Surrogate-model predictions for possibly hypothetical materials

| formula | symmetry | functional | interband ε_2 at 2 eV |
|---|---|---|---|
| In4IrRuSr2 | Amm2 | ML-r2SCAN | 13.4 |
| Sn4PdBa | Cmcm | ML-r2SCAN | 18.7 |
| GaAgSc | P-62m | ML-r2SCAN | 19.6 |
| CoSi4 | P-31m | ML-r2SCAN | 18.7 |
| ZnAuY | P-6m2 | ML-r2SCAN | 9.3 |
| YGe7As2 | I4/mmm | ML-r2SCAN | 24.8 |
| SnHfBiO6 | P42nm | ML-r2SCAN | 1.58 |
| CoNb3 | P4/mmm | ML-r2SCAN | 28.8 |
| RhCoScGe2 | I-4m2 | ML-r2SCAN | 14.6 |
| Ga7ZnNi2 | P4/mbm | ML-r2SCAN | 32.5 |
| Zr2HfYN4 | R3m | ML-r2SCAN | 1.01 |
| CaGe5In7 | Imm2 | ML-r2SCAN | 31.5 |